Estimates, from a fitted model

For each compound: ML-estimated volume per atom [Å³]; ML-estimated heat conductivity [W/(m K)]
RbCrPO4F = 13.81 2.50
Ba3Lu2S6 (barium lutetium sulfide) = 27.6 1.33
Rb2KMnF6 (rubidium potassium manganese fluoride) = 17.21 1.53
KH4CAsO3 = 12.18 1.19
Mn5Te4I2O12 = 17.09 1.51
Ba3FeCl3F6 = 19.25 1.56
monoclinic Na2H12C2.85O0.15S3I2N6 (P2/c) = 14.99 1.18
BaCs4Se9Sn3 = 35.8 0.378
C9H6N12Se4Zn4 = 14.91 1.98
Cd4As6Ru7 = 16.42 8.1
CsVH2SeO7 = 14.77 1.15
Rb3Zr7SiCl20 = 26.2 0.99
Rb3Ta2AgTe12 (rubidium tantalum silver telluride) = 35.5 0.56
monoclinic PtBr4 (platinum bromide) (C2/c) = 28.5 1.33
TlNb4S8 (thallium niobium sulfide) = 20.6 1.97
AlSbCl6 = 29.6 0.70
orthorhombic ZnPH3S5 (Pbca) = 18.62 1.79
orthorhombic Na2Yb3Ge3 (sodium ytterbium germanide) (Cmcm) = 24.3 2.16
La2Si2PbSO10 = 13.74 1.63
Fe3AlC (iron aluminum carbide) = 10.70 9.0
K5Sb2SC2O6 = 20.6 0.96
Tb3Ni29Rh4Ga10 intermetallic = 12.78 13.4
RbAlZn2Se4 (I-42m) = 26.5 1.17
Cs2Eu3V2H5F9 = 15.69 1.22
CsFeI3.88Cl0.12 = 43.0 0.58
C2OSeSCl2 = 22.1 1.20
Fe0.642Cd0.428Te (iron cadmium telluride) = 26.3 1.76
Pb5Ru3O16 (lead ruthenium oxide) = 12.98 3.19
Cs1.9K0.1ZnBr4 = 38.4 0.490
MnCl2O8 = 14.06 2.25
Yb3Ni4B4 (Immm) = 12.55 14.8
RbMg2FePd2F15 = 13.52 1.98